Ba2 Fe2 In1 [Immm, no. 71]; ML-r2SCAN; mean interband ε2 from 800 to 2500 nm: 25.0
Ga2 Rh4 Y1 Zn1 [P4/mmm, no. 123]; ML-r2SCAN; mean interband ε2 from 800 to 2500 nm: 25.0
In1 Ru3 Ti2 [P4/mmm, no. 123]; ML-r2SCAN; mean interband ε2 from 800 to 2500 nm: 13.6
Ba2 Ge4 Ir1 Ni3 [P-4m2, no. 115]; ML-r2SCAN; mean interband ε2 from 800 to 2500 nm: 33.3
Au1 Ba1 Mg1 Zn2 [Imm2, no. 44]; ML-r2SCAN; mean interband ε2 from 800 to 2500 nm: 40.2
Ca3 Zr1 [Pm-3m, no. 221]; ML-r2SCAN; mean interband ε2 from 800 to 2500 nm: 33.5
Ag2 Cu9 Y1 [R-3m, no. 166]; ML-r2SCAN; mean interband ε2 from 800 to 2500 nm: 52.2
Fe1 Hf8 Ir3 [P4/mmm, no. 123]; ML-r2SCAN; mean interband ε2 from 800 to 2500 nm: 34.9
Ag1 Ca2 Mg16 [R3m, no. 160]; ML-r2SCAN; mean interband ε2 from 800 to 2500 nm: 61.2
Ca4Hf3Sn [Pmm2]; ML-r2SCAN; mean interband ε2 from 800 to 2500 nm: 26.1
Pd1 Pt6 Sc1 [P4/mmm, no. 123]; ML-r2SCAN; mean interband ε2 from 800 to 2500 nm: 53.6
Nb2Pt6N [Fm-3m]; ML-r2SCAN; mean interband ε2 from 800 to 2500 nm: 40.8
YRhGa [P21/c]; ML-r2SCAN; mean interband ε2 from 800 to 2500 nm: 38.3
Mn2Pd3Sn [C2/m]; ML-r2SCAN; mean interband ε2 from 800 to 2500 nm: 39.4
Ca2 Co2 Ga3 [C2/m, no. 12]; ML-r2SCAN; mean interband ε2 from 800 to 2500 nm: 30.4
Al1 Cu4 Sr2 Zn3 [P-4m2, no. 115]; ML-r2SCAN; mean interband ε2 from 800 to 2500 nm: 46.0
As1 Cu1 Ge1 Zn7 [Cmcm, no. 63]; ML-r2SCAN+rVV10; mean interband ε2 from 800 to 2500 nm: 40.7
Pd9CuBi2 [P4/mmm]; ML-r2SCAN; mean interband ε2 from 800 to 2500 nm: 57.0
La4Mg2O [P21/m]; ML-r2SCAN; mean interband ε2 from 800 to 2500 nm: 40.2
VAsNiRu [Pmmm]; ML-r2SCAN; mean interband ε2 from 800 to 2500 nm: 43.5
Er1 Ge5 In2 Pd5 V2 [Imma, no. 74]; ML-r2SCAN; mean interband ε2 from 800 to 2500 nm: 33.1
Tm4Ru3Zn [Im-3m]; ML-r2SCAN; mean interband ε2 from 800 to 2500 nm: 34.4
Au2 Co1 Fe1 Zr12 [P4/mmm, no. 123]; ML-r2SCAN; mean interband ε2 from 800 to 2500 nm: 56.0
Al1 Pt3 Y4 [P4/mmm, no. 123]; ML-r2SCAN; mean interband ε2 from 800 to 2500 nm: 31.0